Surrogate-model predictions

| compound | space group | case | method | remark | result |
|---|---|---|---|---|---|
| 4H-carborundum | P63mc | complex of vanadium replacing C and P replacing Si | estimated HSE06 hybrid DFT | shallow levels aren't counted | ε(+1/0) − Ev 2.02 eV |
| HfO2 | Pca21 | Nb on Hf's site next to Y on Hf's site | ML-HSE06 hybrid DFT | shallow levels aren't counted | ε(-3/-4) − Ev 5.88 eV |